Surrogate-model predictions

When Co interstitial migration in rutile stannic oxide (charge state +1) is calculated with ML-estimated r²SCAN, the migration barrier is 0.51 eV.
We ran ML-predicted r²SCAN on Se-vacancy-assisted migration of Se-site F in zincblende zinc(II) selenide (charge state +1) and found that its migration barrier is 2.23 eV.